cubic Zr4Fe2C (No. 227) | ML-r2SCAN meta-GGA | estimated band-gap energy: 0.00 eV